Task: estimate the ML-HSE06 result for the (010) surface of InAsSe3 (Fdd2) (from the bulk band edges).
Answer: ionization potential 6.06 eV

Task: estimate the ML-r2SCAN result for a (1-14) slab of triclinic Yb2ScTaO6 (ytterbium scandium tantalum oxide) (P-1, #2) (from the bulk band edges).
Answer: ionization potential 2.61 eV

Task: estimate the ML-r2SCAN result for a (001) slab of monoclinic Sr2HfO4 (strontium hafnium oxide) (P2_1/c, #14) (from the bulk band edges).
Answer: ionization potential 4.44 eV

Q: What does ML-r²SCAN+rVV10 give for a (110) slab of tetragonal ScAlSb2 (scandium aluminum antimonide) (I-42d, #122) (from the bulk band edges)?
A: The ionization potential is 4.94 eV.

Task: estimate the ML-HSE06 result for a (001)-oriented orthorhombic GdAsS surface (Pnma, #62) (from the bulk band edges).
Answer: ionization potential 5.77 eV

Q: What does ML-HSE06 give for a (01-1)-oriented triclinic K2Cu3(SO3)4 surface (P-1, #2) (from the bulk band edges)?
A: The ionization potential is 6.99 eV.

Task: estimate the ML-r2SCAN result for a (111) slab of orthorhombic GdIn3O6 (gadolinium indium oxide) (Ibca, #73) (from the bulk band edges).
Answer: ionization potential 6.39 eV

Q: What does ML-r2SCAN give for the (110) surface of Y4C3 (I-43d) (from the bulk band edges)?
A: The ionization potential is 3.21 eV.

Q: What does ML-HSE06 give for a (10-1)-oriented monoclinic GeBO2 surface (C2, #5) (from the bulk band edges)?
A: The ionization potential is 5.67 eV.

Task: estimate the ML-r2SCAN result for a (001) slab of triclinic ZrTa2O7 (zirconium tantalum oxide) (P-1, #2) (from the bulk band edges).
Answer: ionization potential 7.97 eV

Q: What does ML-r2SCAN give for a (101) slab of monoclinic Na2TiO3 (sodium titanium oxide) (C2/c, #15) (from the bulk band edges)?
A: The ionization potential is 5.62 eV.

Q: What does ML-HSE06 give for a (112) slab of orthorhombic MgBe2O3 (magnesium beryllium oxide) (Imm2, #44) (from the bulk band edges)?
A: The ionization potential is 7.14 eV.

Task: estimate the ML-r2SCAN result for a (31-2)-oriented monoclinic ScTeSe surface (C2/m, #12) (from the bulk band edges).
Answer: ionization potential 5.20 eV

Q: What does ML-r2SCAN give for a (010)-oriented triclinic lithium tungstate surface (P-1, #2) (from the bulk band edges)?
A: The ionization potential is 7.43 eV.

Task: estimate the ML-r²SCAN+U result for a (010)-oriented triclinic SnB2O4 surface (P-1, #2) (from the bulk band edges).
Answer: ionization potential 5.62 eV

Task: estimate the ML-r²SCAN+rVV10 result for a (22-1)-oriented monoclinic Zn6HgH24C23I2N4 surface (C2, #5) (from the bulk band edges).
Answer: ionization potential 6.09 eV

Q: What does ML-HSE06 give for a (130) slab of orthorhombic Ca2MnZrO5 (calcium manganese zirconium oxide) (Cmc2_1, #36) (from the bulk band edges)?
A: The ionization potential is 4.25 eV.

Task: estimate the ML-HSE06 result for a (001) slab of orthorhombic MgScAlO4 (magnesium scandium aluminum oxide) (P2_12_12_1, #19) (from the bulk band edges).
Answer: ionization potential 7.90 eV

Q: What does ML-r2SCAN give for a (01-12) slab of rhombohedral Sr2O(CN2) (R-3m, #166) (from the bulk band edges)?
A: The ionization potential is 4.45 eV.

Task: estimate the ML-HSE06 result for a (02-1) slab of triclinic NaFe3Pt2O9 (sodium iron platinum oxide) (P-1, #2) (from the bulk band edges).
Answer: ionization potential 6.73 eV

Task: estimate the ML-r2SCAN result for a (120)-oriented wurtz-stannite copper cadmium tin sulfide surface (from the bulk band edges).
Answer: ionization potential 5.11 eV

Task: estimate the ML-HSE06 result for a (221)-oriented monoclinic Li3Mn2(CO3)3F surface (Cc, #9) (from the bulk band edges).
Answer: ionization potential 6.29 eV

Task: estimate the ML-r2SCAN result for the (10-11) surface of GdSbSiO6 (P312) (from the bulk band edges).
Answer: ionization potential 7.82 eV

Q: What does ML-r²SCAN+rVV10 give for the (102) surface of InI4 (I-4) (from the bulk band edges)?
A: The ionization potential is 6.49 eV.

Task: estimate the ML-r2SCAN result for the (10-1) surface of K9Sm3Si12O32F2 (P-1) (from the bulk band edges) (remark: 4f levels left out).
Answer: ionization potential 5.75 eV

Q: What does ML-r2SCAN give for a (001)-oriented orthorhombic SnGe3O8 surface (Immm, #71) (from the bulk band edges)?
A: The ionization potential is 8.10 eV.

Task: estimate the ML-HSE06 result for the (011) surface of CuSnF6 (P-1) (from the bulk band edges).
Answer: ionization potential 10.28 eV

Q: What does ML-r2SCAN give for a (10-10) slab of trigonal InRhO3 (indium rhodium oxide) (P-31m, #162) (from the bulk band edges)?
A: The ionization potential is 5.18 eV.

Q: What does ML-r2SCAN give for a (-111)-oriented triclinic Cd2Ag3AsSeS5 surface (P-1, #2) (from the bulk band edges)?
A: The ionization potential is 5.85 eV.

Q: What does ML-HSE06 give for a (11-20)-oriented rhombohedral GePbO2 surface (R-3c, #167) (from the bulk band edges)?
A: The ionization potential is 5.05 eV.

Task: estimate the ML-HSE06 result for a (1-21)-oriented triclinic C44H32 surface (P-1, #2) (from the bulk band edges).
Answer: ionization potential 5.67 eV

Task: estimate the ML-HSE06 result for the (111) surface of AlSbO4 (P2/c) (from the bulk band edges).
Answer: ionization potential 8.93 eV